According to ML-DFT-r2SCAN, rhombohedral AgIr$_2$Hf$_4$ [R-3m, rhombohedral] has a resistivity times mean free path along worst axis of 19.6 ×10⁻¹⁶ Ω m².
At the ML-DFT-r2SCAN level, Zr3Fe8Ga [P3m1] shows a resistivity times mean free path along worst axis of 31.0 ×10⁻¹⁶ Ω m².
According to ML-DFT-r2SCAN, Ru2Au5 [C2/c] has a resistivity times mean free path along worst axis of 25.3 ×10⁻¹⁶ Ω m².
According to ML-DFT-r2SCAN, tetragonal SnNi$_{15}$Rh$_4$ [P4/mmm, tetragonal] has a resistivity times mean free path along worst axis of 12.7 ×10⁻¹⁶ Ω m².
According to ML-DFT-r2SCAN, ScAl2Mo [P4/mmm] has a resistivity times mean free path along worst axis of 14.7 ×10⁻¹⁶ Ω m².
At the ML-DFT-r2SCAN level, monoclinic Rh$_4$In$_6$V$_6$Hf$_{19}$ [C2/m, monoclinic] shows a resistivity times mean free path along worst axis of 69 ×10⁻¹⁶ Ω m².
According to ML-DFT-r2SCAN, tetragonal ZnCu$_3$Ca$_2$As$_4$ [P-4m2, tetragonal] has a resistivity times mean free path along worst axis of 306 ×10⁻¹⁶ Ω m².
At the ML-DFT-r2SCAN level, Ti3V2CoB7 [P3m1] shows a resistivity times mean free path along worst axis of 35.2 ×10⁻¹⁶ Ω m².
According to ML-DFT-r2SCAN, monoclinic Ca$_2$GeGa$_2$ [C2/m, monoclinic] has a resistivity times mean free path along worst axis of 83 ×10⁻¹⁶ Ω m².
At the ML-DFT-r2SCAN level, monoclinic Sn$_2$Cu$_3$Ba$_2$ [C2/m, monoclinic] shows a resistivity times mean free path along worst axis of 58 ×10⁻¹⁶ Ω m².
At the ML-DFT-r2SCAN level, tetragonal Ir$_2$NbTaSr [I-4m2, tetragonal] shows a resistivity times mean free path along worst axis of 23.0 ×10⁻¹⁶ Ω m².
According to ML-DFT-r2SCAN, monoclinic Ni$_3$CrP$_4$ [Pm, monoclinic] has a resistivity times mean free path along worst axis of 27.4 ×10⁻¹⁶ Ω m².
At the ML-DFT-r2SCAN level, tetragonal Ni$_2$CoAlSr$_4$ [I4/mmm, tetragonal] shows a resistivity times mean free path along worst axis of 62 ×10⁻¹⁶ Ω m².
According to ML-DFT-r2SCAN, Mo5PdMg4 [P4/mmm] has a resistivity times mean free path along worst axis of 53 ×10⁻¹⁶ Ω m².
At the ML-DFT-r2SCAN level, monoclinic Ni$_2$PtIrBa$_8$ [P2/m, monoclinic] shows a resistivity times mean free path along worst axis of 66 ×10⁻¹⁶ Ω m².
At the ML-DFT-r2SCAN level, orthorhombic GaY$_2$Te [Cmcm, orthorhombic] shows a resistivity times mean free path along worst axis of 55 ×10⁻¹⁶ Ω m².
At the ML-DFT-r2SCAN level, Mg4Si5 [P3] shows a resistivity times mean free path along worst axis of 47.8 ×10⁻¹⁶ Ω m².
At the ML-DFT-r2SCAN level, tetragonal Pd$_2$LaSb$_2$ [P4/nmm, tetragonal] shows a resistivity times mean free path along worst axis of 37.5 ×10⁻¹⁶ Ω m².
According to ML-DFT-r2SCAN, orthorhombic ZnAu$_5$Ca$_6$ [Immm, orthorhombic] has a resistivity times mean free path along worst axis of 11.8 ×10⁻¹⁶ Ω m².
At the ML-DFT-r2SCAN level, tetragonal IrCoInTi$_4$Ta$_4$ [P4/nmm, tetragonal] shows a resistivity times mean free path along worst axis of 46.6 ×10⁻¹⁶ Ω m².
At the ML-r2SCAN+rVV10 level, trigonal Mn$_2$Te$_4$IrS$_4$ [P3, trigonal] shows a resistivity times mean free path along worst axis of 121 ×10⁻¹⁶ Ω m².
According to ML-DFT-r2SCAN, tetragonal Sn$_6$PdLa [P4/mmm, tetragonal] has a resistivity times mean free path along worst axis of 22.8 ×10⁻¹⁶ Ω m².
At the ML-DFT-r2SCAN level, orthorhombic IrRh$_3$F [Immm, orthorhombic] shows a resistivity times mean free path along worst axis of 22.2 ×10⁻¹⁶ Ω m².
At the ML-DFT-r2SCAN level, orthorhombic FeVSe$_2$ [Pmc2$_1$, orthorhombic] shows a resistivity times mean free path along worst axis of 482 ×10⁻¹⁶ Ω m².
At the ML-DFT-r2SCAN level, tetragonal Be$_4$SeSb [P4mm, tetragonal] shows a resistivity times mean free path along worst axis of 40.6 ×10⁻¹⁶ Ω m².
According to ML-DFT-r2SCAN, hexagonal W$_2$ErDyC$_4$ [P6/mmm, hexagonal] has a resistivity times mean free path along worst axis of 20.9 ×10⁻¹⁶ Ω m².
According to ML-DFT-r2SCAN, In2MgCu5 [Cmcm] has a resistivity times mean free path along worst axis of 13.4 ×10⁻¹⁶ Ω m².
At the ML-DFT-r2SCAN level, tetragonal Ga$_5$CoRh$_4$ [P4/mmm, tetragonal] shows a resistivity times mean free path along worst axis of 23.8 ×10⁻¹⁶ Ω m².
At the ML-DFT-r2SCAN level, orthorhombic V$_2$CuSrSe$_4$ [Cmcm, orthorhombic] shows a resistivity times mean free path along worst axis of 213 ×10⁻¹⁶ Ω m².
According to ML-DFT-r2SCAN, tetragonal ZnCa$_4$P [P4/mcc, tetragonal] has a resistivity times mean free path along worst axis of 66 ×10⁻¹⁶ Ω m².
According to ML-DFT-r2SCAN, orthorhombic Rh$_2$CuCoMg$_8$ [Cmcm, orthorhombic] has a resistivity times mean free path along worst axis of 26.6 ×10⁻¹⁶ Ω m².
According to ML-DFT-r2SCAN, orthorhombic Ge$_2$RhPt$_5$ [Pbam, orthorhombic] has a resistivity times mean free path along worst axis of 24.2 ×10⁻¹⁶ Ω m².